Surrogate-model predictions

Pt(001)/YSi(010) (CrB structure) interface
functional: ML-predicted r2SCAN+rVV10
remark: this method has passed no lab check, and failed one on pairs that react
work of separation: 4.44 J/m²

Pnnm Bi$_{2}$O$_{2}$S(110)/I4/mmm Tb$_{2}$O$_{2}$Te(101) junction
functional: ML-predicted r2SCAN+rVV10
work of separation: 1.4 J/m²

Pnnm FeSe$_{2}$(101)/Pm-3m RbGeI$_{3}$(110) junction
functional: ML-predicted r2SCAN+rVV10
work of separation: 0.3 J/m²

P6$_{3}$mc GaN(11-20)/P-43m Cu$_{3}$VS$_{4}$(110) junction
functional: ML-predicted r2SCAN+rVV10
work of separation: 0.92 J/m²

Cmcm CaAg(111) on Fm-3m K2SnCl6(110)
functional: ML-predicted r2SCAN+rVV10
remark: this method failed a lab check: work of separation
work of separation: 1.48 J/m²

Re(0001)/Nb$_{2}$O$_{5}$(110) (B-type pentoxide structure) interface
functional: ML-predicted r2SCAN+rVV10
remark: this method failed a lab check: a work of adhesion's change between two substrates
work of separation: 1.71 J/m²

Pm-3m Cu$_{3}$Au(110)/I4/mmm Hf$_{3}$Te$_{2}$(001) junction
functional: ML-predicted r2SCAN+rVV10
work of separation: 0.99 J/m²

Fm-3m HfN(100)/Im-3m K(110) junction
functional: ML-predicted r2SCAN+rVV10
work of separation: 0.41 J/m²

Fm-3m Ir$_{2}$P(100)/P-42$_{1}$m BaTe$_{3}$(001) junction
functional: ML-predicted r2SCAN+rVV10
remark: this method failed a lab check: work of separation
work of separation: 2.74 J/m²

Fm-3m Pd(100)/R-3m Sb$_{2}$Te$_{3}$(0001) junction
functional: ML-predicted r2SCAN+rVV10
remark: this method failed a lab check: work of separation
work of separation: 1.79 J/m²

Co(0001)/IrO$_{2}$(100) (rutile structure) interface
functional: ML-predicted r2SCAN+rVV10
remark: this method has passed no lab check, and failed one on pairs that react
work of separation: 3.2 J/m²

Pnma Sr$_{3}$SiO(010)/I23 Bi$_{12}$SiO$_{20}$(100) junction
functional: ML-predicted r2SCAN+rVV10
work of separation: 1.5 J/m²

P4/mmm CuAu(101) on P-421c Pd4Se(100)
functional: ML-predicted r2SCAN+rVV10
work of separation: 2.99 J/m²

Rh(001) on Si-ended Mo3Si(110) (A15 structure)
functional: ML-predicted r2SCAN+rVV10
remark: this method has passed no lab check, and failed one on pairs that react
work of separation: 4.98 J/m²

P6$_{3}$/m Nb$_{3}$Te$_{4}$(10-10)/P6$_{3}$/mmc LiO(11-20) junction
functional: ML-predicted r2SCAN+rVV10
remark: this method failed a lab check: work of separation
work of separation: 1.99 J/m²

Ccce AuSn$_{4}$(001)/P6$_{3}$/mmc CuS(0001) junction
functional: ML-predicted r2SCAN+rVV10
work of separation: 1.05 J/m²

I4$_{1}$md TaP(001)/P-4m2 InGaP$_{2}$(100) [zincblende (110)] junction
functional: ML-predicted r2SCAN+rVV10
remark: this method failed a lab check: work of separation
work of separation: 3.18 J/m²

Pnma CoB(210)/Fm-3m Na$_{2}$S(111) junction
functional: ML-predicted r2SCAN+rVV10
remark: this method failed a lab check: work of separation
work of separation: 0.66 J/m²

I-42d CuAlS2(103) on P63/mmc AgCoO2(0001)
functional: ML-predicted r2SCAN+rVV10
work of separation: 1.67 J/m²

Ia-3 Gd2O3(110) on F-43m SiC(110)
functional: ML-predicted r2SCAN+rVV10
work of separation: 2.1 J/m²

Pnnm CuSe$_{2}$(010)/R-3m CdCl$_{2}$(0001) junction
functional: ML-predicted r2SCAN+rVV10
remark: this method failed a lab check: work of separation
work of separation: 0.19 J/m²

P6$_{3}$/mmc La(0001)/Cmcm VB(111) junction
functional: ML-predicted r2SCAN+rVV10
work of separation: 2.95 J/m²

Pnnm PtGe$_{2}$(110)/P4$_{2}$/mnm V$_{8}$N(100) junction
functional: ML-predicted r2SCAN+rVV10
work of separation: 4.59 J/m²

Fm-3m ScS(100)/Cmcm ZrGe$_{2}$(001) junction
functional: ML-predicted r2SCAN+rVV10
work of separation: 1.61 J/m²